All values below are estimates from a machine-learned model of what the named method would give, not calculations or measurements. Some random noise has been added.

The ML-estimated HSE06 prediction for the pair stabilization energy (energy saved by combining two neutral defects into a neutral complex) of a pair of adjacent defects in bulk 2H-MoS2 comprising the Cr-on-Mo substitution and As substituting for Mo is 0.61 eV.
ML-estimated r2SCAN segregation energy (dopant energy at the best interface site minus that inside the semiconductor) for interstitial Nb at the interface of Si(111) with an overlayer of Ni3Sn4 (relaxed from COD 2106093) (remark: an idealized interface): -1.2 eV.
For the segregation energy (minimum dopant energy over interface sites minus its energy within the semiconductor) for substitutional Ge at the boundary between Si(111) and a film of Pt2Si (remark: an idealized interface), the ML-estimated r2SCAN value is about 0.25 eV.
Question: For Te on a host lattice site at the interface that Si(110) forms with Sr5Ge3 (remark: an idealized interface), what is the segregation energy per atom (most stable interface position minus a position inside the semiconductor) in ML-estimated r2SCAN? Answer: -3.2 eV.
The short answer is that the ML-estimated r2SCAN segregation energy (best interface site versus semiconductor bulk, negative values favour pile-up) for an interface between TaMoN and Ge(001) containing a single Mn interstitial (remark: an idealized interface) is -3.32 eV.
As for Ni on the Ti sublattice and substitutional S on the O site in adjacent positions in the tetragonal SrTiO3 lattice (remark: all defects neutral), the binding energy with ML-estimated HSE06 comes out at about 1.5 eV.
Our ML-estimated r2SCAN estimate of the separation energy per unit area (after relaxation, impurity kept on the side that minimizes the energy) for Ga(010)/bixbyite-type Y2O3(110) with H at 7.6 atoms per nm² between film and substrate (remark: not checked against measurements) is 0.5 J/m².
In the ML-estimated r2SCAN description of Al(001) on orthorhombic perovskite-type LaScO3(100) with Cl at a coverage of 0.58 ML where the two meet (remark: not checked against measurements), the relaxed separation work (lower of the values for leaving the impurity on the film or on the substrate) is 0.99 J/m2.
Density functional theory with ML-estimated r2SCAN puts the film-substrate work of separation (including relaxation, with the impurity remaining on the surface where it is more stable) for Pt(001) on rutile-type IrO2(100) with Ti impurities at 9.4e14 cm⁻² between them (remark: not checked against measurements) at 1.5 J/m2.
According to ML-estimated r2SCAN+rVV10, the relaxed separation work for the Al3Sc(111)/C54-type TiSi2(111) boundary decorated with 1.0e15 S atoms per square centimetre (remark: this method has passed no lab check, and failed one on pairs that react) equals about 1.20 J/m².
